Rough figures, taken from calculations and perturbed at random

Crystal & Symmetry & System & Theory & Remark & Result \\
\hline
α-quartz SiO2 & - & Al on Si's site next to Sn on Si's site & approximate HSE06 & - & E(+1/0) − E_VBM 0.38 eV \\
c-Si & - & single Bi atom replacing Si as a nearest neighbour of interstitial Si & approximate HSE06 & - & +1/0 level relative to the VBM 0.68 eV \\
hafnon, HfSiO4 & - & vacant Si site & approximate HSE06 & v_Si(+2) can rearrange into a lower defect; the host may rearrange around v_Si(+2); v_Si(0) can rearrange into a lower defect; v_Si can rearrange into a lower defect & E(+2/0) − E_VBM 0.46 eV \\
monoclinic ZrO2 & - & substitutional Ga on the Zr sublattice paired with a missing O atom & approximate HSE06 & - & ε(-1/-2) referenced to the valence band edge 5.17 eV \\
crystalline InGaZnO4, with Ga and Zn ordered in rows & - & substitutional Li on the Zn sublattice paired with a H atom at an interstitial site & approximate HSE06 & - & +1/0 level, VBM-referenced -0.11 eV \\
α-GaN & - & Li-on-Ga substitution and a single N vacancy side by side & approximate HSE06 & - & location of ε(+1/-1) above the valence band edge 1.53 eV \\
2H-AlN & - & Zn replacing an Al atom & approximate HSE06 & - & +1/0 thermodynamic level (from VBM) 0.05 eV \\
HfZrO4 & Pc & nearest-neighbour configuration of the C-on-O substitution and the N-on-O substitution, an ordered alloy & approximate HSE06 & a level of C_O–N_O may be missing & 0/-1 charge-state transition energy above the VBM 4.17 eV \\
HfO2 & Pca21 & substitutional Sc on the Hf sublattice paired with substitutional Ti on the Hf sublattice & approximate HSE06 & - & 0/-1 level, VBM-referenced 0.82 eV \\